Crystal & Space group & System & Functional & Cv-weighted anharmonic phonon linewidth as % of frequency \\
\hline
CdAu2F8 & P4/mcc & at 300 K & ML-r2SCAN meta-GGA & 4.43 \\
In2Ga3O5F5 & R-3 & 300 K & ML-r2SCAN meta-GGA & 2.76 \\
RbAgSiTe3 & C2/m & 300 K & ML-r2SCAN+rVV10 & 7.03 \\
LiCuZnSnTe4 & I-4 & 300 K & ML-r2SCAN+rVV10 & 1.31 \\
CdIn4Sb4S & Pmm2 & at 300 K & ML-r2SCAN+rVV10 & 1.50 \\
NaCl3 & Pm-3n & 300 K & ML-r2SCAN meta-GGA & 7.90 \\
KCoO2 & I-42d & 300 K & ML-r2SCAN+U & 3.70 \\
Rb3ScBr6 & P-31c & 300 K & ML-r2SCAN+rVV10 & 7.14 \\
Mg2Mn3O8 & P63mc & 300 K & ML-r2SCAN+U & 0.77 \\
Nd2Ru2O7 & Fd-3m & 300 K & ML-r2SCAN meta-GGA & 2.67 \\
Li6Mg7HfP8 & F-43m & 300 K & ML-r2SCAN meta-GGA & 2.06 \\
Gd2ScSbO7 & Imma & 300 K & ML-r2SCAN meta-GGA & 4.91 \\
CaZnCl4 & Pbcn & 300 K & ML-r2SCAN+rVV10 & 4.46 \\
CdZn4Se4O & Imm2 & 300 K & ML-r2SCAN meta-GGA & 1.63 \\
InMoO4 & C2/m & 300 K & ML-r2SCAN+U & 2.07 \\
AgPd2S4 & P2/m & 300 K & ML-r2SCAN meta-GGA & 2.17 \\
Zn14NiCoO16 & Pmmm & at 300 K & ML-r2SCAN+U & 3.19 \\
Cu2V(PO4)3 & C2/c & 300 K & ML-r2SCAN+U & 3.95 \\
Mg9TeSe6S2 & P-1 & 300 K & ML-r2SCAN+rVV10 & 2.54 \\
Ba5V3O12Cl & P63/m & at 300 K & ML-r2SCAN meta-GGA & 4.76 \\
Rb3(B12H12)I & R-3m & 300 K & ML-r2SCAN meta-GGA & 5.22 \\
HgBePO4 & Pna21 & 300 K & ML-r2SCAN meta-GGA & 2.77 \\
Sm2CuSi4O12 & P-1 & 300 K & ML-r2SCAN meta-GGA & 2.10 \\
Na4Al3Ge3O12I & R3m & 300 K & ML-r2SCAN meta-GGA & 2.74 \\
BaB4S7 & Pmn21 & 300 K & ML-r2SCAN meta-GGA & 0.70 \\
MgHg4Se5 & I-4 & 300 K & ML-r2SCAN+rVV10 & 7.90 \\
Li4ZrTe4 & P42/nmc & 300 K & ML-r2SCAN+rVV10 & 3.36 \\
Ca2ZrSnO6 & Fm-3m & 300 K & ML-r2SCAN meta-GGA & 5.30 \\
GaAlSe3 & Cc & 300 K & ML-r2SCAN+rVV10 & 0.85 \\
BaMnAl2O6 & P21/c & 300 K & ML-r2SCAN+U & 1.64 \\
rhombohedral Bi2MnSe4 & - & 300 K & ML-r2SCAN+rVV10 & 3.97 \\
RbFeNbO4 & Pnma & at 300 K & ML-r2SCAN+U & 5.32 \\